Rough figures, taken from calculations and perturbed at random

approximate HSE06 gives diffusing N interstitials in charge state -3 in θ-Al2O3 a diffusion barrier (along [0 1 0]) of 1.32 eV. approximate HSE06 predicts that the O_N-O_N pair in wurtzite GaN has a pair binding energy for a Fermi level at the valence band's top of -0.15 eV. approximate r2SCAN predicts that vacancy-assisted Ca on Al sites (with V_Al) in the -4 charge state in AlN (wurtzite) (remark: The guest and the vacancy have formal charges of one sign, so they may repel, and be kept together only by the definition) has a hopping barrier for long-range diffusion (within the (0 0 1) plane) of 2.44 eV. approximate HSE06 gives the Ga_Mg-N_O pair in MgO (space group Fm-3m) a neutral-state association energy of 4.62 eV. approximate HSE06 predicts that S on O's site next to Sr on Hf's site in monoclinic HfO2 has a binding energy (positive if they attract) (Fermi level at the conduction band's bottom) of 0.02 eV. approximate r2SCAN predicts that Hf on interstitial sites in the +4 charge state in YOF (rhombohedral) (remark: r2SCAN's barrier changed by +0.34 eV from the smaller supercell to the larger, so it may not be converged in the cell's size; In r2SCAN the search met a form with two or more host atoms on other elements' sites, 3.1 eV under the path's top; The lowest form's or the saddle's largest moves, in the smaller cell and then in HSE06, add up to over 0.8 Å, so HSE06's value is less sure) has an energy barrier for diffusion (excluding formation) (within the (0 0 1) plane) of 3.55 eV. approximate HSE06 gives a single H interstitial and substitutional Al on the Zr site side by side in HfZrO4 (space group Pc) (an ordered alloy) (remark: the host may rearrange around Al_Zr(+1)) a binding energy (positive if they attract) (Fermi level at the host's own trapped hole's level) of 0.49 eV. approximate HSE06 predicts that P replacing a Si atom next to interstitial O in β-Si3N4 (remark: the host may rearrange around O_i(-2)) has a binding energy of the -1 complex of 1.69 eV. approximate HSE06 predicts that the nearest-neighbour pair of substitutional S on the O site and the Zr_Ga substitutional defect in β-Ga2O3 has a CBM-referenced depth of ε(+3/+1) of 2.63 eV. approximate HSE06 predicts that a vacancy left by a missing Si atom immediately neighbouring Ti occupying one Si site in 4H-SiC (space group P63mc) (remark: Ti_Si–v_Si(-4) may not be converged; Ti_Si–v_Si can rearrange into a lower defect; v_Si can rearrange into a lower defect) has a reaction energy gain for Ti_Si(-1) + v_Si(-3) → Ti_Si–v_Si(-4) of 0.32 eV. approximate HSE06 predicts that La on Zr's site next to Ti on Zr's site in m-ZrO2 has a fixed-charge binding energy (q = -1) of 0.69 eV. approximate HSE06 gives C substituting O and migrating via a O vacancy in charge state 0 in SrTiO3 (space group I4/mcm) (tetragonal) a kinetic barrier to long-range diffusion (in all three dimensions) of 2.55 eV. approximate HSE06 predicts that an extra, interstitial H atom beside a missing C atom in cubic diamond (C) has a Fermi-level-dependent binding energy at mid-gap of 5.72 eV. approximate HSE06 gives Na on Ca's site next to Y on Ca's site in CaF2 (space group Fm-3m) (remark: the host may rearrange around Na_Ca–Y_Ca(-2); the host may rearrange around Y_Ca(-1)) a binding energy (positive if they attract) (Na_Ca(-1) + Y_Ca(-1) → Na_Ca–Y_Ca(-2)) of -0.24 eV. approximate HSE06 gives La substituting for Zr and a single Y atom replacing Zr on neighbouring sites in zircon, ZrSiO4 a ε(-1/-2) referenced to the valence band edge of 1.34 eV. approximate r2SCAN predicts that As_N + V_N complex in WC-type TaN has a migration barrier (within the (0 0 1) plane) of 4.85 eV.